Estimated by a model fitted to DFT

When I4/mcm W5Si3(100) on I41/amd ScVO4(110) is calculated with ML-estimated r2SCAN+rVV10 (remark: this method failed a lab check: work of separation), the work of separation per unit area is 1.4 J/m2.
When Ru(10-11) covered by Pt<sub>2</sub>Si(112) is calculated with ML-estimated r2SCAN+rVV10, the work of separation per unit area is 4.1 J/m2.
When PtF<sub>4</sub>(010) covered by GdScO<sub>3</sub>(110) is calculated with ML-estimated r2SCAN+rVV10, the work of separation per unit area is 2.8 J/m2.
We ran ML-estimated r2SCAN+rVV10 on SrSn<sub>2</sub>As<sub>2</sub>(0001) covered by Nb<sub>6</sub>C<sub>5</sub>(110) and found that its work of separation per unit area is 1.8 J/m2.
When CaWO<sub>4</sub>(001) covered by Sr<sub>2</sub>B<sub>2</sub>O<sub>5</sub>(001) is calculated with ML-estimated r2SCAN+rVV10, the work of separation per unit area is 0.8 J/m2.
We ran ML-estimated r2SCAN+rVV10 on Cr<sub>5</sub>B<sub>3</sub>(112) covered by CaAg(111) and found that its work of separation per unit area is 2.5 J/m2.
When Os(0001)/Ti-ended 211 MAX-type Ti<sub>2</sub>GaC(0001) is calculated with ML-estimated r2SCAN+rVV10 (remark: this method has passed no lab check, and failed one on pairs that react), the interface separation energy is 5.8 J/m2.
We ran ML-estimated r2SCAN+rVV10 on fcc Co(100) covered by Nb<sub>4</sub>N<sub>5</sub>(001) and found that its work of separation per unit area is 2.7 J/m2.
We ran ML-estimated r2SCAN+rVV10 on tetragonal PbTiO<sub>3</sub>(100) covered by NbIr(100) (remark: this method failed a lab check: work of separation) and found that its work of separation per unit area is 2.8 J/m2.
When BaSnO<sub>3</sub>(110) covered by CdBr<sub>2</sub>(0001) [4H polytype] is calculated with ML-estimated r2SCAN+rVV10, the work of separation per unit area is 0.3 J/m2.
When Gd<sub>3</sub>NbO<sub>7</sub>(010) covered by Nb<sub>3</sub>Sn(100) is calculated with ML-estimated r2SCAN+rVV10 (remark: this method failed a lab check: work of separation), the work of separation per unit area is 1.6 J/m2.
When TaON(111) covered by Gd<sub>3</sub>BiO<sub>3</sub>(100) is calculated with ML-estimated r2SCAN+rVV10, the work of separation per unit area is 1.6 J/m2.
When FeSe<sub>2</sub>(010) covered by TaS<sub>2</sub>(0001) is calculated with ML-estimated r2SCAN+rVV10 (remark: this method failed a lab check: work of separation), the work of separation per unit area is 0.4 J/m2.
When PbTe(110) covered by TaB(010) is calculated with ML-estimated r2SCAN+rVV10 (remark: this method failed a lab check: work of separation), the work of separation per unit area is 2.3 J/m2.
We ran ML-estimated r2SCAN+rVV10 on Ga(010)/La-ended X1 oxyorthosilicate-type La<sub>2</sub>SiO<sub>5</sub>(010) (remark: this method failed a lab check: a work of adhesion's change between two substrates) and found that its interface separation energy is 1 J/m2.
When GeSe(100) covered by TiAl<sub>3</sub>(101) is calculated with ML-estimated r2SCAN+rVV10 (remark: this method failed a lab check: work of separation), the work of separation per unit area is 1.9 J/m2.
We ran ML-estimated r2SCAN+rVV10 on BaSiF<sub>6</sub>(11-20) covered by Ni(100) (remark: this method failed a lab check: work of separation) and found that its work of separation per unit area is 0.4 J/m2.
We ran ML-estimated r2SCAN+rVV10 on rhombohedral LaAlO<sub>3</sub>(10-14) covered by PtO<sub>2</sub>(100) and found that its work of separation per unit area is 3 J/m2.
We ran ML-estimated r2SCAN+rVV10 on MgB<sub>2</sub>(10-11) covered by Ti<sub>2</sub>GaN(10-11) and found that its work of separation per unit area is 2.9 J/m2.
We ran ML-estimated r2SCAN+rVV10 on Nb<sub>3</sub>Sn(110) covered by Sn(110) and found that its work of separation per unit area is 3.5 J/m2.
When InSe(0001) [P-6m2] covered by Zr(10-10) is calculated with ML-estimated r2SCAN+rVV10 (remark: this method failed a lab check: work of separation), the work of separation per unit area is 2.5 J/m2.
When R-3c Ni3C(01-12) on C2/c Pd5B2(100) is calculated with ML-estimated r2SCAN+rVV10, the work of separation per unit area is 3.7 J/m2.
We ran ML-estimated r2SCAN+rVV10 on Pm-3m CoAl(100) on Fm-3m NaCl(110) (remark: this method failed a lab check: work of separation) and found that its work of separation per unit area is 1.1 J/m2.
When P4/mbm Ta3B2(110) on Pm-3m YbHg(110) is calculated with ML-estimated r2SCAN+rVV10, the work of separation per unit area is 2.8 J/m2.